Machine-learning estimates, not calculations

1. R-3m Bi2Te2S(0001) on a P2/c LuTaO4(010) substrate: ML-predicted r2SCAN+rVV10 work of separation 0.3 J/m²
2. Pnma YScO3(110) on a Pbcn BiVO4(010) substrate: ML-predicted r2SCAN+rVV10 work of separation 1.6 J/m²